{"formula": "crystalline Ag3HfC4/a-HfO2", "xc": "ML-DFT (r2SCAN)", "remark": "a learned potential made the glass; this method failed a lab check", "effective metal work function [eV]": 3.99}
{"formula": "crystalline Sr3TaN4/a-ZrO2", "xc": "ML-DFT (r2SCAN)", "remark": "a learned potential made the glass; this method failed a lab check", "effective metal work function [eV]": 3.73}
{"formula": "crystalline Ta3YN4/a-ZrO2, with 2 O/nm² at the interface", "xc": "ML-DFT (r2SCAN)", "remark": "a learned potential made the glass; this method failed a lab check", "effective metal work function [eV]": 3.69}
{"formula": "crystalline TaMoN2/a-SiO2", "xc": "ML-DFT (r2SCAN)", "remark": "a learned potential made the glass; this method failed a lab check", "effective metal work function [eV]": 4.70}